A carbon substitutional on selenium in Hg3Se2Cl2 (space group I213) was studied in ML-HSE06 (remark: further charges may be stable), where its transition level ε(0/-) measured from the VBM equals 2.2 eV.

A scandium vacancy defect in ScInN2 (space group P-6m2) was studied in ML-r2SCAN+rVV10 with HSE06 band edges (remark: further charges may be stable), where its transition level ε(0/-) measured from the VBM equals 0.8 eV.

Within ML-DD-RSH-CAM, a hydrogen interstitial defect in strontium uranate (space group I41/a) (remark: further charges may be stable) is found to have a transition level ε(0/-) measured from the VBM of 4.4 eV.

A barium vacancy defect in BaMgSn (space group Pnma) was studied in ML-HSE06 (remark: further charges may be stable), where its transition level ε(0/-) measured from the VBM equals 0.0 eV.

A magnesium substitutional on yttrium in yttrium gallium borate (space group R32) was studied in ML-r2SCAN with HSE06 band edges (remark: further charges may be stable), where its transition level ε(0/-) measured from the VBM equals 1.4 eV.

A silicon vacancy defect in BaCuSi2As3 (space group Pnma) was studied in ML-r2SCAN with HSE06 band edges (remark: further charges may be stable), where its transition level ε(0/-) measured from the VBM equals 0.6 eV.

A lithium substitutional on cadmium in Sr2CdH4 (space group Pnma) was studied in ML-DD-RSH-CAM (remark: further charges may be stable), where its transition level ε(0/-) measured from the VBM equals 0.9 eV.

Interstitial H in CaCu2S2 (space group P-3m1) was studied in ML-DD-RSH-CAM (remark: further charges may be stable), where its transition level ε(0/-) measured from the VBM equals 1.6 eV.

A germanium substitutional on boron in KBC4N4 (space group I41/a) was studied in ML-HSE06 (remark: further charges may be stable), where its transition level ε(0/-) measured from the VBM equals 4.8 eV.

A carbon substitutional on nitrogen in germanium nitride (space group Fd-3m) was studied in ML-HSE06 (remark: further charges may be stable), where its transition level ε(0/-) measured from the VBM equals 1.2 eV.

N on Ge's site in GeTe (space group R3m) was studied in ML-r2SCAN+rVV10 with HSE06 band edges (remark: further charges may be stable), where its transition level ε(0/-) measured from the VBM equals 0.0 eV.

Within ML-r2SCAN with HSE06 band edges, a germanium substitutional on phosphorus in platinum diphosphide (space group Pa-3) (remark: further charges may be stable) is found to have a transition level ε(0/-) measured from the VBM of 0.0 eV.

Within ML-HSE06, a nickel substitutional on zirconium in Ba6SrZr(BO3)6 (space group R-3) (remark: further charges may be stable) is found to have a transition level ε(0/-) measured from the VBM of 1.0 eV.

A cobalt substitutional on magnesium in MgCd3Te4 (space group I-42m) was studied in ML-HSE06 (remark: further charges may be stable), where its transition level ε(0/-) measured from the VBM equals 1.8 eV.

Within ML-HSE06, Si on Hf's site in HfO2 (space group Pca21) (remark: further charges may be stable) is found to have a transition level ε(0/-) measured from the VBM of 4.9 eV.

A nitrogen vacancy defect in Nb4ON6 (space group Pnnm) was studied in ML-HSE06 (remark: further charges may be stable), where its transition level ε(0/-) measured from the VBM equals 2.0 eV.

Within ML-HSE06, a tungsten vacancy defect in Ba3WN4 (space group Pmn21) (remark: further charges may be stable) is found to have a transition level ε(0/-) measured from the VBM of 2.2 eV.

Interstitial F in SrTiF6 (space group R-3m) was studied in ML-r2SCAN with HSE06 band edges (remark: further charges may be stable), where its transition level ε(0/-) measured from the VBM equals 2.5 eV.

Within ML-r2SCAN+rVV10 with HSE06 band edges, a lithium substitutional on zinc in AgAsZnSiAl4 (space group I-4) (remark: further charges may be stable) is found to have a transition level ε(0/-) measured from the VBM of 0.1 eV.

Within ML-r2SCAN with HSE06 band edges, a niobium substitutional on molybdenum in MoP2O8 (space group C2/m) (remark: further charges may be stable) is found to have a transition level ε(0/-) measured from the VBM of 1.3 eV.

Within ML-HSE06, S on F's site in BaF2 (space group Fm-3m) (remark: further charges may be stable) is found to have a transition level ε(0/-) measured from the VBM of 4.8 eV.

Within ML-DD-RSH-CAM, an oxygen vacancy defect in KCa4(BO3)3 (space group Ama2) (remark: further charges may be stable) is found to have a transition level ε(0/-) measured from the VBM of 7.5 eV.

N on O's site in RbTaB2O6 (space group Pmn21) was studied in ML-r2SCAN with HSE06 band edges (remark: further charges may be stable), where its transition level ε(0/-) measured from the VBM equals 2.4 eV.

Within ML-HSE06, a selenium vacancy defect in BaZnP2Se6 (space group P21) (remark: further charges may be stable) is found to have a transition level ε(0/-) measured from the VBM of 2.2 eV.

Within ML-HSE06, a carbon substitutional on nitrogen in Mg3P6O6N8 (space group P-3) (remark: further charges may be stable) is found to have a transition level ε(0/-) measured from the VBM of 1.8 eV.

Within ML-r2SCAN with HSE06 band edges, a nitrogen substitutional on oxygen in Ba4SrSn5Sb6O24 (space group P21) (remark: further charges may be stable) is found to have a transition level ε(0/-) measured from the VBM of 0.9 eV.

Within ML-HSE06, Y on Cu's site in YCuS2 (space group Pnma) (remark: further charges may be stable) is found to have a transition level ε(0/-) measured from the VBM of 2.6 eV.

Within ML-r2SCAN+rVV10 with HSE06 band edges, As on Se's site in AgZnInSe3 (space group Cm) (remark: further charges may be stable) is found to have a transition level ε(0/-) measured from the VBM of 0.3 eV.

A hydrogen interstitial defect in CuBO2 (space group I-42d) was studied in ML-HSE06 (remark: further charges may be stable), where its transition level ε(0/-) measured from the VBM equals 2.1 eV.

Within ML-HSE06, a fluorine substitutional on oxygen in Ge(SeO3)2 (space group P21/c) (remark: further charges may be stable) is found to have a transition level ε(0/-) measured from the VBM of 4.3 eV.

A phosphorus substitutional on selenium in Ag2CdGeSe4 (space group I-42m) was studied in ML-r2SCAN+rVV10 with HSE06 band edges (remark: further charges may be stable), where its transition level ε(0/-) measured from the VBM equals 0.6 eV.

An oxygen-on-titanium antisite defect in TiSn6O8 (space group I-4) was studied in ML-DD-RSH-CAM (remark: further charges may be stable), where its transition level ε(0/-) measured from the VBM equals 1.2 eV.